* technetium iodide (TcI2) in P6_3/mmc, temperature: 300: ML-r2SCAN+D4 direction-averaged phonon thermal conductivity of the isotopically pure crystal at 300 K from the Boltzmann transport equation with r2SCAN 3.03 W/(m·K)
* BL HgBi2S4: ML-r2SCAN+rVV10 (remark: this method failed a lab check) separation energy per unit area 0.501 J/m^2
* Ce2Cu3Si in P-3m1, (01-11) surface: ML-r2SCAN surface energy γ 1.12 J/m^2
* Ba5Si4 in Pm-3m, (111) surface: ML-RPBE RPBE adsorption energy of N -0.72 eV
* CoRh5Mg6 intermetallic in Immm: ML-r2SCAN Drude plasma frequency 4.65 eV
* crystalline MoAl/a-Al2O3 stack: ML-r2SCAN (remark: a learned potential made the glass; this method failed a lab check) EWF 4.03 eV
* barium lanthanum indium oxide (BaLaIn4O8) in R3m: ML-r2SCAN modulus of rigidity (G) 37.5 GPa
* Ca3O5C in Pnma: ML-r2SCAN high-frequency dielectric constant ε∞ 3.05